Approximate values from a learned model for possibly hypothetical materials (not first-principles results):

According to ML-r2SCAN shifted to the HSE06 gap, Ba$_3$Sb$_2$O$_6$ in P-1, no. 2 has a V$_d$ of 23. According to ML-r2SCAN+rVV10, amorphous Si55Ta45 oxide (remark: a learned potential made the glass) has an average cation coordination of 4.6. At the ML-r²SCAN level, W2Si3P6Se in P3m1 shows a r2SCAN gap without SOC of 0.9 eV. At the ML-r2SCAN+U level, Mg$_3$Mo$_7$O$_{24}$ in Cm, no. 8 shows a Debye temperature of 358 K.